Note: every value here is a machine-learned estimate of the named method's result; none was calculated or measured. Some random noise has been added.

The predicted bulk-to-interface transfer energy (dopant energy at the best interface site minus that in the semiconductor) for an interface between amorphous Y2O3 and Si(001) containing a substitutional C atom (remark: an idealized interface; a learned potential made the glass), using ML-r2SCAN, is -0.8 eV.
The segregation energy (best interface site versus semiconductor bulk, negative values favour pile-up) obtained with ML-r2SCAN for Si substituting for Ge located at the Ge(001)/MoSi2 boundary (remark: an idealized interface) is 0.17 eV.
This section concerns a complex of Li occupying one Ge site and a single vanadium atom replacing Si at nearest-neighbour separation in SiGe, ordered as zinc blende (the real alloy is random), whose defect binding energy (pair and separate parts all uncharged, positive means bound) in ML-HSE06 is 2.71 eV.
When the defect in silicon made by adding one Pd atom in an interstitial position to a monovacancy with four Be substituted in its first shell (remark: all defects neutral) is treated with ML-HSE06, the interstitial-to-cluster binding energy is about 2.27 eV.
For the relaxed adhesion energy (work per area to split the interface, minimized over which surface keeps the impurity) for Re(0001) on anti-anatase-type Mo2N(001) with 8.9 atoms/nm² of F where the two meet (remark: not checked against measurements), the ML-r2SCAN value is about 1.0 J/m2.
For Zr at an interstitial site at the interface of Ge(110) with an overlayer of Hf (hcp) (remark: an idealized interface), we find the ML-r2SCAN segregation energy per dopant atom to be about -2.9 eV.
Applied to one Ta atom in an interstitial position in the interfacial region of BaGe6 (relaxed from COD 4341768)/Si(001) (remark: an idealized interface), ML-r2SCAN gives the dopant segregation energy (best interface site relative to the semiconductor interior, negative if the interface is preferred) as about -1.46 eV.
